Surrogate-model predictions for materials that may not exist (not calculations):

compound & functional & remark & work of separation W$_{sep}$ [J m-2] \\
\hline
P42/mnm IrO2(110) on P4/nmm ZrSiSe(001) & ML-r2SCAN+rVV10 & this method failed a lab check & 0.83 \\
orthorhombic Ba$_3$P$_4$ (010)/monoclinic Bi$_2$Se$_3$O$_{10}$ (110) & ML-r2SCAN+rVV10 & this method failed a lab check & 0.86 \\
hexagonal Mg (0001)/CaFe2O4-type SrIn$_2$O$_4$ (101), fit 4 & ML-r2SCAN+rVV10 & this method failed a lab check & 2.05 \\
hexagonal WS$_2$ (0001)/hexagonal MoS$_2$ (0001) & ML-r2SCAN+rVV10 & this method failed a lab check & 0.33 \\
I4/mcm Mo5Si3(100) on Fm-3m SrTe(100), fit 2 & ML-r2SCAN+rVV10 & this method failed a lab check & 1.36 \\
B2 HoMg (100)/SnSe (010) [Cmcm] & ML-r2SCAN+rVV10 & this method failed a lab check & 2.50 \\
tetragonal Ta$_4$N$_5$ (100)/orthorhombic antiperovskite Ba$_3$GeO (010) & ML-r2SCAN+rVV10 & this method failed a lab check & 1.64 \\
cubic TiN (100)/cubic Ti$_2$C (100) & ML-r2SCAN+rVV10 & this method failed a lab check & 3.98 \\
trigonal GaPO$_4$ (0001)/monoclinic Te$_2$O$_5$ (001), fit 3 & ML-r2SCAN+rVV10 & this method failed a lab check & 1.51 \\
hexagonal Al$_5$C$_3$N (0001)/SiC (110) [F-43m] & ML-r2SCAN+rVV10 & this method failed a lab check & 1.73 \\
rhombohedral MoS$_2$ (0001)/cubic BAs (111)B & ML-r2SCAN+rVV10 & this method failed a lab check & 0.35 \\
cubic InSb (110)/α-Pa (110) & ML-r2SCAN+rVV10 & this method failed a lab check & 1.84 \\
tetragonal WO$_3$ (001)/cubic YN (100) & ML-r2SCAN+rVV10 & this method failed a lab check & 0.86 \\
tetragonal Cu$_2$S (101)/β-ThCl$_4$ (001) & ML-r2SCAN+rVV10 & this method failed a lab check & 0.38 \\
bcc K (100)/hexagonal CdSe (10-10) & ML-r2SCAN+rVV10 & this method failed a lab check & 0.83 \\
delafossite PtCoO$_2$ (01-12)/rhombohedral ZnPdF$_6$ (0001) & ML-r2SCAN+rVV10 & this method failed a lab check & 1.37 \\
tetragonal TiAl (110)/orthorhombic Sr$_2$Si (100) & ML-r2SCAN+rVV10 & this method failed a lab check & 1.16 \\
paraelectric BaAl$_2$O$_4$ (0001)/rhombohedral SbI$_3$ (10-11) & ML-r2SCAN+rVV10 & this method failed a lab check & 0.61 \\
α-MoB (001)/zinc-blende AlSb (100) & ML-r2SCAN+rVV10 & this method failed a lab check & 2.09 \\
antiperovskite Ti$_3$AlN (110)/fluorite-type PtIn$_2$ (110) & ML-r2SCAN+rVV10 & this method failed a lab check & 3.31 \\
InSe (0001) [P-6m2]/orthorhombic Ru$_4$Si$_3$ (001) & ML-r2SCAN+rVV10 & this method failed a lab check & 0.83 \\
P4/mmm CoPt(001) on I4/mmm K2HgO2(001) & ML-r2SCAN+rVV10 & this method failed a lab check & 0.45 \\
Fm-3m Cu(100) on Pnma Ca2Sn(100) & ML-r2SCAN+rVV10 & this method failed a lab check & 1.55 \\
I-42d ZnSnAs2(110) on Fd-3m ZnAl2S4(110) & ML-r2SCAN+rVV10 & this method failed a lab check & 0.64 \\